Approximate values from a learned model for possibly hypothetical materials (not simulated directly)

Calculations on a (100) slab of CrHfSbO6 [Pnc2] with ML-r²SCAN+U+rVV10 yield an ionization potential (IP) of 6.57 eV. Calculations on amorphous B0.6Be0.4O0.79N0.34 on GaN with ML-r²SCAN with hybrid band edges (remark: a learned potential made the glass; this method failed a lab check) yield a conduction band offset (B0.6Be0.4O0.79N0.34 relative to GaN) of 3.77 eV. With ML-r²SCAN with HSE06 band edges, we obtain for the HfRh3/c-BN(110) metal-semiconductor junction (remark: this method failed a lab check) a Schottky barrier to the conduction band of 2.97 eV. Calculations on AgGaGeO4 [R3c] with ML-r2SCAN (remark: without LO-TO splitting) yield a highest-frequency Γ mode without LO–TO splitting of 926 1/cm. With ML-r2SCAN, we obtain for Zn2P2O7 [C2/c] a mean linear CTE at 300 K of 4.6 ppm/°C. With ML-r²SCAN+rVV10, we obtain for melt-quenched amorphous 45Y2O3·38Nb2O5·17La2O3 (remark: a learned potential made the glass) a formation energy of -3.49 eV atom⁻¹. Calculations on a neutral lanthanum vacancy in LaMg2Ni [Cmcm] (La-rich growth conditions) with ML-r2SCAN yield a defect formation energy of 2.64 eV. With ML-r2SCAN, we obtain for Bi7WSi8O28 [P1] a heat of formation of -2.23 eV atom⁻¹. With an ML model of a dielectric-dependent hybrid + SOC, we obtain for PbTiO3/K0.5Na0.5NbO3 on NaTa0.25Sb0.75O3(001) (remark: this method failed a lab check) a conduction band discontinuity ΔE_c (positive if higher in K0.5Na0.5NbO3) of -0.46 eV. With ML-r2SCAN, we obtain for the (11-21) surface of GdFe3Al2 [P6/mmm] an E_vac − E_F of 3.94 eV. Calculations on Ca7LaGa16Pt16 [I4/mmm] with ML-r2SCAN (remark: without LO-TO splitting) yield a highest-frequency Γ mode without LO–TO splitting of 253 1/cm. With ML-r²SCAN+U, we obtain for Bi3Mn4InO14 [R32] a heat of formation of -1.67 eV atom⁻¹. With ML-r2SCAN, we obtain for a (631) slab of OFe8 [I4/mmm] a surface formation energy of 2.15 J/m^2. Calculations on melt-quenched amorphous 36.3Al2O3·25La2O3·38.7TiO2 with ML-r2SCAN (remark: a learned potential made the glass) yield an estimated electronic gap counting tail states of 3.55 eV. With ML-HSE06, we obtain for a (011) slab of In2Se2S [Immm] (from the bulk band edges) an ionization potential (IP) of 6.45 eV. With ML-r2SCAN, we obtain for LiCaAs [P4/nmm] (at a temperature of 300 K) a lattice thermal conductivity κ_pure of isotopically pure material of 5.5 W m⁻¹ K⁻¹. Calculations on melt-quenched amorphous P0.71Mg0.12Zr0.11Lu0.06O0.758N0.965 with ML-r²SCAN+rVV10 (remark: a learned potential made the glass) yield a ρ of 3.62 g/cm^3. Calculations on Ti6BAt5 [C2/m] with ML-r2SCAN yield a heat of formation of -0.58 eV atom⁻¹. With ML-r2SCAN, we obtain for Y2Ni4Ga3 [P-62m] a ħω_p (r²SCAN) of 3.63 eV. With ML-r2SCAN, we obtain for YCo2Ga2 [P4/nmm] an elastic shear modulus of 36.0 GPa. With ML-r2SCAN, we obtain for amorphous SiO2/HfO2 with an oxide layer of 75% W and 25% Ca (remark: a learned potential made the glass; this method failed a lab check; the HfO2 is largely crystalline) a ΔV_th of -0.373 V. With ML-r²SCAN+D4, we obtain for Sn2As [Cmcm] an incompressibility of 56 GPa. With ML-r²SCAN+rVV10, we obtain for LiCl(001) covered by TiN(001) (remark: this method failed a lab check) an ideal work of separation (W_sep) of 0.32 J/m^2. Calculations on CaPd2Al2 [P4/nmm] with ML-r2SCAN yield a heat of formation of -0.80 eV atom⁻¹.